ML estimates for materials that may not exist.

the PbHf0.75Ti0.25O3/LaGa0.25Sc0.75O3 interface, coherently strained to (001)-oriented PbHfO3 was studied in an ML model of a dielectric-dependent hybrid + SOC (remark: this method failed a lab check), where its hole barrier from the first layer into the second equals 0.85 eV.
Sr0.5Ca0.5SnO3/YScO3 on SrTiO3(001) was studied in an ML model of a dielectric-dependent hybrid + SOC (remark: this method failed a lab check), where its hole barrier from the first layer into the second equals -0.90 eV.
Within an ML model of a dielectric-dependent hybrid + SOC, the β-Al0.5In0.5GaO3/β-(Al0.25Ga0.75)2O3 interface, coherently strained to (010)-oriented β-In0.5Ga1.5O3 (remark: this method failed a lab check) is found to have a hole barrier from the first layer into the second of 0.05 eV.
the CaZrO3/KTaO3 interface, coherently strained to (001)-oriented SrZr0.5Ti0.5O3 was studied in an ML model of a dielectric-dependent hybrid + SOC (remark: this method failed a lab check), where its hole barrier from the first layer into the second equals -0.37 eV.
Within an ML model of a dielectric-dependent hybrid + SOC, the Ba0.5Pb0.5TiO3/BaSnO3 interface, coherently strained to (001)-oriented KNbO3 (remark: this method failed a lab check) is found to have a hole barrier from the first layer into the second of 1.41 eV.
PbZr0.75Ti0.25O3/K0.5Ag0.5NbO3 on KTaO3(001) was studied in an ML model of a dielectric-dependent hybrid + SOC (remark: this method failed a lab check), where its hole barrier from the first layer into the second equals 0.60 eV.
the KNbTe3/K0.5Ag0.5NbO3 interface, coherently strained to (001)-oriented SrZrO3 was studied in an ML model of a dielectric-dependent hybrid + SOC (remark: this method failed a lab check), where its hole barrier from the first layer into the second equals 0.00 eV.
Within an ML model of a dielectric-dependent hybrid + SOC, the β-Al0.25In0.5Ga1.25O3/β-(Al0.75Ga0.25)2O3 interface, coherently strained to (−201)-oriented β-Al1.5Ga0.5O3 (remark: this method failed a lab check) is found to have a hole barrier from the first layer into the second of 0.85 eV.
the NaNb0.5Sb0.5O3/BaSn0.25Ti0.75O3 interface, coherently strained to (001)-oriented Ba0.5Sr0.5HfO3 was studied in an ML model of a dielectric-dependent hybrid + SOC (remark: this method failed a lab check), where its hole barrier from the first layer into the second equals -0.18 eV.
Within an ML model of a dielectric-dependent hybrid + SOC, the SrHfO3/LaSc0.75Y0.25O3 interface, coherently strained to (001)-oriented Ba0.5Pb0.5Hf0.5Ti0.5O3 (remark: this method failed a lab check) is found to have a hole barrier from the first layer into the second of -0.53 eV.
the LaScO3/PbHf0.5Ti0.5O3 interface, coherently strained to (001)-oriented KTaO3 was studied in an ML model of a dielectric-dependent hybrid + SOC (remark: this method failed a lab check), where its hole barrier from the first layer into the second equals -0.96 eV.
Within an ML model of a dielectric-dependent hybrid + SOC, the Ba0.5Pb0.5TiO3/SrTiO3 interface, coherently strained to (001)-oriented Ba0.5Pb0.5TiO3 (remark: this method failed a lab check) is found to have a hole barrier from the first layer into the second of 0.61 eV.
the SrHf0.5Sn0.5O3/Y0.5Bi0.5ScO3 interface, coherently strained to (001)-oriented BaHf0.25Ti0.75O3 was studied in an ML model of a dielectric-dependent hybrid + SOC (remark: this method failed a lab check), where its hole barrier from the first layer into the second equals -1.53 eV.
the β-Al0.75In0.5Ga0.75O3/β-Al1.25In0.25Ga0.5O3 interface, coherently strained to (−201)-oriented β-Al0.25Ga1.75O3 was studied in an ML model of a dielectric-dependent hybrid + SOC (remark: this method failed a lab check), where its hole barrier from the first layer into the second equals 0.45 eV.
AgNb0.5Sb0.5O3/PbSnO3 on K0.5Ag0.5Ta0.5Nb0.5O3(001) was studied in an ML model of a dielectric-dependent hybrid + SOC (remark: this method failed a lab check), where its hole barrier from the first layer into the second equals -0.10 eV.
the BaHf0.25Ti0.75O3/SrZrO3 interface, coherently strained to (001)-oriented LaScO3 was studied in an ML model of a dielectric-dependent hybrid + SOC (remark: this method failed a lab check), where its hole barrier from the first layer into the second equals 0.66 eV.
the β-(Al0.625Ga0.375)2O3/β-Al0.25In0.25Ga1.5O3 interface, coherently strained to (001)-oriented β-Al0.5In0.5GaO3 was studied in an ML model of a dielectric-dependent hybrid + SOC (remark: this method failed a lab check), where its hole barrier from the first layer into the second equals -0.16 eV.
the LaScO3/KTaO3 interface, coherently strained to (001)-oriented BaZr0.25Ti0.75O3 was studied in an ML model of a dielectric-dependent hybrid + SOC (remark: this method failed a lab check), where its hole barrier from the first layer into the second equals -0.02 eV.
AgTa0.25Nb0.75O3/Ca0.5Pb0.5Zr0.5Hf0.5O3 on LaScO3(001) was studied in an ML model of a dielectric-dependent hybrid + SOC (remark: this method failed a lab check), where its hole barrier from the first layer into the second equals -0.29 eV.
the Sr0.5Pb0.5HfO3/BaZr0.75Sn0.25O3 interface, coherently strained to (001)-oriented Sr0.5Pb0.5SnO3 was studied in an ML model of a dielectric-dependent hybrid + SOC (remark: this method failed a lab check), where its hole barrier from the first layer into the second equals 1.27 eV.
Within an ML model of a dielectric-dependent hybrid + SOC, the La0.5Y0.5Al0.75In0.25O3/KNbO3 interface, coherently strained to (001)-oriented LaScO3 (remark: this method failed a lab check) is found to have a hole barrier from the first layer into the second of -0.40 eV.
β-Al0.75In0.25GaO3/β-Al1.5Ga0.5O3 on β-Al0.75In0.5Ga0.75O3(−201) was studied in an ML model of a dielectric-dependent hybrid + SOC (remark: this method failed a lab check), where its hole barrier from the first layer into the second equals 0.38 eV.
the La0.5Y0.5Al0.25Sc0.75O3/Ca0.5Pb0.5ZrO3 interface, coherently strained to (001)-oriented NdScO3 was studied in an ML model of a dielectric-dependent hybrid + SOC (remark: this method failed a lab check), where its hole barrier from the first layer into the second equals -1.07 eV.
the KTaO3/SrZr0.75Hf0.25O3 interface, coherently strained to (001)-oriented PbHf0.75Ti0.25O3 was studied in an ML model of a dielectric-dependent hybrid + SOC (remark: this method failed a lab check), where its hole barrier from the first layer into the second equals 0.44 eV.